# A fitted model's guesses for real and hypothetical materials

ML-r²SCAN+rVV10 run on Zr₀.₄₂Al₀.₃La₀.₁₄Sc₀.₁₄O₁.₇₁ glass (remark: a learned potential made the glass) finished: density (d) = 4.85 g/cm^3
ML-HSE06 on a learned potential's paths run on RaHf(PO₄)₂ (C2/m, No. 12), Hf vacancy migration, ion charge: 3, path: the easiest finished: migration barrier = 2.39 eV
ML-r²SCAN+rVV10 run on bilayer of HfSiTe (remark: this method failed a lab check) finished: ideal work of separation = 0.442 J/m2
ML-r²SCAN on a learned potential's paths run on Ca₃N₂ (tricalcium dinitride) (Ia3̄, No. 206), Ca vacancy migration, ion charge: 2, path: the easiest finished: migration barrier = 0.83 eV
ML-PBEsol run on Mn2ZnAl (Fm-3m), (111) surface finished: work function φ = 4.25 eV
ML-HSE06 run on SrBiF₅ (001) (P2₁/c, No. 14), from the bulk band edges finished: ionisation energy = 7.65 eV
ML-r2SCAN run on NdIr₂Ge₂ (105) (I4/mmm, No. 139) finished: surface formation energy = 1.37 J/m2
ML-PBEsol run on Hf4Al4Si3Ge (P6/mmm) finished: ρ(300 K) = 25.5 μΩ cm
ML-r2SCAN run on Sc₂NiHC (P4/mmm, No. 123), neutral V_Sc center, Sc-rich finished: formation energy E_f = 3.84 eV
ML-r2SCAN run on Sr₃CdTe₄O₁₆ (P2, No. 3) finished: elastic shear modulus = 35.4 GPa
ML-r2SCAN run on Zn₂Zr₅O₁₂ (211) (P1̄, No. 2) finished: surface formation energy = 1.07 J/m2
ML-r²SCAN+rVV10 run on monolayer HfS₂/Ru(112̄0) interface finished: work of adhesion W_adh for rigid separation = 2.78 J/m2